Estimates, from a fitted model

Columns: ML-estimated Debye temperature [kelvins]; ML-estimated Young's modulus [GPa]; ML-estimated formation enthalpy [eV/atom]; ML-estimated bulk modulus [GPa]; ML-estimated thermal conductivity [W/(m K)]
LaPdIn3 | 210 82 -0.69 73 23
Ag7Bi2I13 | 109 19.5 -0.33 17.7 0.20
Ta2Si2Pd7Au3 | 244 162 -0.43 188 17
LiNiV0.05P0.95O4 | 640 156 -2.3 96 4.4
Mg2SiIr5Rh2 | 287 256 -0.44 244 17
SrIn4 | 163 37.1 -0.35 39.6 17
Si2LaRh2C | 388 188 -0.77 164 15
AlIn4Co5 (P4/mmm) | 345 155 -0.11 141 37
SrCo2Sn9 | 227 82 -0.23 66 11
MgAg4P2 | 216 68 -0.16 75 15
NiCuTe2 (P-42c) | 218 64 -0.21 62 13
NbCo6Ge6 | 466 268 -0.27 181 15
Hf0.8338Cl0.1472Al2 | 413 186 -0.49 110 22
YbRhP | 253 150 -1.3 143 7.3
Sb3S4 | 207 36.3 -0.29 25.5 1.2
Ba3Y2Fe6As8 | 277 92 -0.8 65 2.2
MgBiPt | 207 79 -0.52 96 31
AgRhBi3 | 146 61 -0.11 68 10
Mo1.22Pt1.78 | 367 348 -0.29 283 31
Nb3Rh0.2Au0.8 | 276 209 -0.14 208 8
CrNbSi | 509 302 -0.52 196 7.8
Mn3Hg6Ge2 (P-31c) | 162 63 -0.01 63 6.8
TaReIn | 288 231 -0.11 177 14
LaOHoS2 | 290 105 -3.0 91 1.7
BaOs2As2 | 251 118 -0.45 84 11
SrSnS2 | 240 57 -1.4 43.6 1.4
PrTaSn2 | 219 103 -0.54 89 9
MnPd2C | 265 123 -0.18 158 14
Ta4Te16Os3 | 166 62 -0.32 45.5 2.7
HoRu2Sr2 | 172 52 -0.09 48.0 18
TiGaTe5 | 186 42.6 -0.51 26.0 0.9
GdHCl | 259 67 -1.6 45.4 2.2